Estimates for ideal, clean interfaces

ML-r2SCAN+rVV10 gives Ni₃P(100) grown on Ir₃Ge₇(100) a work of separation of 3 J/m². ML-r2SCAN+rVV10 predicts that CuAu(110) grown on CoGe₂(201) has a work of separation of 2.4 J/m². ML-r2SCAN+rVV10 predicts that I41/amd YSi2(001) on I-4 Cu2ZnGeTe4(001) (remark: this method failed a lab check: work of separation) has a work of separation of 1.1 J/m². ML-r2SCAN+rVV10 predicts that RbTbSe₂(10-11) grown on MgGeN₂(100) has a work of separation of 0.7 J/m². ML-r2SCAN+rVV10 predicts that Si₃Ge(112) [diamond structure (110)] grown on RbDyO₂(10-14) has a work of separation of 1 J/m². ML-r2SCAN+rVV10 gives Ta₂C(0001) grown on ZrRu(110) a work of separation of 5.1 J/m². ML-r2SCAN+rVV10 gives body-centered cubic W(110) grown on cubic TaN(100) a work of separation of 4.1 J/m². ML-r2SCAN+rVV10 gives Bi₂O₃(010) grown on HfSe₂(0001) a work of separation of 0.2 J/m². ML-r2SCAN+rVV10 predicts that Fm-3m NdTe(100) on Pm-3m PbTiO3(100) (remark: this method failed a lab check: work of separation) has a work of separation of 1.3 J/m². ML-r2SCAN+rVV10 predicts that SiTe₂(01-11) grown on NdGa₂(10-12) has a work of separation of 1.7 J/m². ML-r2SCAN+rVV10 gives Zn(10-10) grown on Ta₄N₅(100) a work of separation of 1.8 J/m². ML-r2SCAN+rVV10 gives Pm-3m Cu3Au(100) on Pnma IrSi(101) a work of separation of 3.5 J/m². ML-r2SCAN+rVV10 predicts that Ti₃AlN(100) grown on SrTl(111) has a work of separation of 1.6 J/m². ML-r2SCAN+rVV10 predicts that ZrH₂(101) grown on Pd₄S(100) has a work of separation of 3.1 J/m². ML-r2SCAN+rVV10 gives Ni₂In₃(0001) grown on HfB₁₂(111) a work of separation of 2.4 J/m². ML-r2SCAN+rVV10 predicts that hexagonal YSi₂(11-20) grown on TmAu(100) has a work of separation of 2.5 J/m². ML-r2SCAN+rVV10 gives CuAu(101) grown on PbSe(100) (remark: this method failed a lab check: work of separation) a work of separation of 1.1 J/m². ML-r2SCAN+rVV10 predicts that MoSi₂(001) grown on hexagonal MoTe₂(0001) (remark: this method failed a lab check: work of separation) has a work of separation of 0.6 J/m². ML-r2SCAN+rVV10 predicts that LaPd₃(110) grown on KLaS₂(10-14) (remark: this method failed a lab check: work of separation) has a work of separation of 1.4 J/m². ML-r2SCAN+rVV10 gives PtSn(10-10) grown on Al(100) a work of separation of 2 J/m². ML-r2SCAN+rVV10 predicts that In(101) grown on ZrB₁₂(111) has a work of separation of 2 J/m². ML-r2SCAN+rVV10 predicts that HfN(100) grown on HfS₂(0001) (remark: this method failed a lab check: work of separation) has a work of separation of 1.7 J/m². ML-r2SCAN+rVV10 gives I4/mmm TiH2(101) on Pnma Cr3C(011) a work of separation of 3.6 J/m². ML-r2SCAN+rVV10 gives PtSb(10-11) grown on Fe₃Al(100) a work of separation of 3.7 J/m². ML-r2SCAN+rVV10 gives LaZn(110) grown on hexagonal BN(0001) (remark: this method failed a lab check: work of separation) a work of separation of 0.4 J/m². ML-r2SCAN+rVV10 gives Im-3m W(110) on P21/m TaSe3(001) a work of separation of 2.4 J/m². ML-r2SCAN+rVV10 predicts that a Sr(111)/B-ended ScB₂(11−21) stack (remark: this method has passed no lab check, and failed one on pairs that react) has a work of separation of 2.2 J/m². ML-r2SCAN+rVV10 predicts that I4/mcm TlSe(100) on P63/mmc Mg3BN3(10-10) has a work of separation of 0.8 J/m². ML-r2SCAN+rVV10 gives Mo(100) grown on LaRhO₃(001) (remark: this method failed a lab check: work of separation) a work of separation of 4.4 J/m². ML-r2SCAN+rVV10 gives Pt(111) grown on ScPt(111) a work of separation of 4 J/m². ML-r2SCAN+rVV10 predicts that Co₂MnGa(110) grown on HfRu(111) has a work of separation of 4.4 J/m². ML-r2SCAN+rVV10 gives V(110) grown on PdS(101) (remark: this method failed a lab check: work of separation) a work of separation of 3.8 J/m².